All values below are estimates from a machine-learned model of what the named method would give, not calculations or measurements. Some random noise has been added.

Estimated r²SCAN predicts the dopant segregation energy (positive if the dopant prefers the semiconductor interior to every interface site) for an interface between Pt2Ga3 and Ge(100) containing As at a site normally held by Ge (remark: an idealized interface) to be -1.11 eV.
The estimated HSE06 result for the association energy (isolated defects minus complex) for neutral defects of S on N's site next to interstitial Al in wurtzite GaN (P63mc) is about -0.2 eV.
Within the estimated HSE06 approximation, the total complex binding energy (summed formation energies of the neutral constituents minus that of the neutral cluster) for a single CAs2V defect in Si takes the value 4.14 eV.
The E_bind (positive if bound) for neutral defects that estimated HSE06 assigns to interstitial Mn next to a Br substitutional on Si in zinc-blende GeSi (ordered mixed crystal) is 1.7 eV.
Result for the Cu(111)/HfO2(-111) (baddeleyite type) boundary decorated with 1.1e15 atoms/cm² of B (remark: not checked against measurements), estimated r²SCAN level, relaxed work of separation (impurity left on the energetically preferred surface): 0.7 J m-2.
The estimated HSE06 functional places the pairing energy for neutral defects (> 0 is attractive) for a silicon vacancy defect neighboring zirconium on the germanium site in zincblende SiGe (compositionally ordered alloy) at 2.96 eV.
For the Al interstitial at the Sb (arsenic type)/Si(100) interface (remark: an idealized interface), the segregation energy (best interface site versus semiconductor bulk, negative values favour pile-up) expected from estimated r²SCAN is about -2.7 eV.
Entry for the complex formed by an oxygen vacancy and a platinum interstitial defect in cubic scandium oxide: estimated HSE06 binding energy (positive if they attract) (between neutral defects) = 4.0 eV.
Using estimated HSE06, we find that the binding energy (positive if they attract) (between neutral defects) for a gallium–chlorine defect pair (Ga(La)–Clᵢ) in hexagonal lanthanum sesquioxide (P-3m1) is 1.4 eV.
We report the estimated r²SCAN work of separation (relaxed separated slabs minus the joined interface, per unit area, with the impurity on its preferred side) for the Ag(111)/Ta-terminated TaN(0001) (ε-TaN type) boundary decorated with 5.4 atoms of O per square nanometre (remark: not checked against measurements) as 1.14 J m-2.
The estimated HSE06 prediction for the pair binding energy for neutral pair from neutral constituents (energy cost of separating the pair) of a Ru interstitial adjacent to Li substituting for Si (Ru_{i}–Li_{Si}) in zinc-blende SiGe (#216, alloy in an ordered configuration) is 2.84 eV.
Estimated E<sub>bind</sub> for neutral pair from neutral constituents (positive means attraction) for a complex of silver at an interstitial site and phosphorus substituting for arsenic in AlAs (estimated HSE06): 0.1 eV.
Result for C on O's site next to Ti on Al's site in α-Al2O3 (R-3c), estimated HSE06 level, complex binding energy (neutral pair from neutral constituents, > 0 is attractive): 4.9 eV.
Next is an extra Au atom between lattice sites at the interface of Ni3Sn4 on Si(100) (remark: an idealized interface), where estimated r²SCAN puts the interfacial dopant segregation energy at -2.42 eV.
Estimated HSE06 | the (O_i + Cl_Si) complex in Si | binding energy for neutral pair from neutral constituents (energy cost of separating the pair) | 2.0 eV
Property: E_bind for neutral defects (isolated defects minus complex); system: a Bi-on-N substitution complexed with an interstitial Ta atom (Bi_N–Taᵢ) in zinc blende BN; estimated HSE06 value: 0.77 eV.
When a gallium–antimony defect pair (Ga(N)–Sb(O)) in sinoite (Si₂N₂O) is treated with estimated HSE06, the binding energy Eb (energy cost of separating the pair) for neutral defects is 2.23 eV.
When interstitial F next to interstitial Mo in ceria (CeO2) (Fm-3m) is treated with estimated HSE06, the E_bind for neutral defects (positive means attraction) is 2.87 eV.
